These calculated values have been blurred a little, so none is exact

* 3C-SiC, complex of a hydrogen atom at an interstitial site and a hydrogen interstitial: approximate HSE06 binding energy at E_F = the valence band's top -0.56 eV
* β-Ga2O3, Ti on Ga's site next to interstitial O: approximate HSE06 fixed-charge binding energy (q = +1) 0.54 eV
* monoclinic HfO2, S on O's site next to Sr on Hf's site: approximate HSE06 (remark: S_O–Sr_Hf(+4) may not be converged; the host may rearrange around Sr_Hf(0)) binding energy of the complex formed via S_O(+4) + Sr_Hf(0) → S_O–Sr_Hf(+4) 3.71 eV
* wurtzite GaN in P63mc, complex of interstitial F and one C atom in place of a host N atom at nearest-neighbour separation: approximate HSE06 (remark: C_N–F_i can rearrange into a lower defect; F_i can rearrange into a lower defect) defect-pair binding energy for C_N(-1) + F_i(-1) → C_N–F_i(-2) -0.87 eV